Within ML-r²SCAN, AgCrS14Se6W9 [P-3m1] is found to have a static permittivity of 12.4.
Within ML-r²SCAN, an isolated Pd impurity in fcc gold is found to have a heat of solution from its element of -0.25 eV.
Within ML-r²SCAN, NbSc2Zn [P4/mmm] is found to have an energy of formation of -0.10 eV per atom.
the Ga0.6875In0.3125Sb–Zn0.5Cd0.5S0.125Se0.4375Te0.4375 heterointerface, pseudomorphic on In0.8125Al0.1875Sb(001) was studied in ML-HSE06 + spin-orbit coupling (remark: this method failed a lab check), where its electron barrier from the first layer into the second equals 0.15 eV.